Ba3Se2S(0001) in P-3m1, trigonal, from the bulk band edges / ML-DFT-HSE06 / E_vac − E_VBM 5.09 eV
MgCdSn2P4 in Pc, monoclinic / ML-HSEsol / low-frequency dielectric constant 10.9
Ce2Zn7(10-10) in P-3m1, trigonal / ML-DFT-r2SCAN / electron work function 3.23 eV
BaCa4Rh in C2/c, monoclinic / ML-DFT-r2SCAN / predicted VBM–CBM gap 0.00 eV
La0.5Y0.5Al0.5In0.5O3/SrSnO3 heterojunction, strained to KTaO3 (001) / an ML model of a dielectric-dependent hybrid + SOC (remark: this method failed a lab check) / valence-band offset (La0.5Y0.5Al0.5In0.5O3 minus SrSnO3) 0.57 eV
Ca2Sn3O8 in P63mc, hexagonal / ML-DFT-r2SCAN / hole effective mass m_p* 8.3 m₀
ZrOsGe in P-62m, (0001) surface / ML-DFT-r2SCAN / electron work function 3.98 eV
Ca4Zr2Se6S3 in P-4m2, tetragonal / ML-DFT-r2SCAN / intraband plasma frequency 3.98 eV
TbNiAl(11-21) in P-62m, hexagonal / an ML model of the study of adsorption in HSE06 (starting from r²SCAN's structures) / ΔE_ads(HCOO) at the HSE06 level -3.34 eV
IrO2(110) (P42/mnm)/TaON(11-1) (P21/c) / ML-r²SCAN+rVV10 with HSE06 band edges (remark: this method failed a lab check) / electron injection barrier 1.64 eV
SrCoTaO5 in C2/c, monoclinic / ML-r²SCAN+U / shear modulus 50 GPa
PdGeP in Pmn21, (110) surface / ML-DFT-r2SCAN / electron work function 4.82 eV
P63/mmc Co(10-11) on Immm CsS(101) / ML-r²SCAN+rVV10 with HSE06 band edges (remark: this method failed a lab check) / electron injection barrier 1.51 eV
P63/mmc MnAs(10-10) on Pn-3m SiC2N4(111), fit 2 / ML-r²SCAN+rVV10 (remark: this method failed a lab check) / work of separation (WoS) 0.85 J/m2
Ta3Ga2Sn3 in P-62m / ML-DFT-r2SCAN / room-temperature resistivity 62 uOhm cm
Ca6Sb2AsP in P21/c, monoclinic / ML-r²SCAN+rVV10 / hole effective mass m_p* 1.10 m₀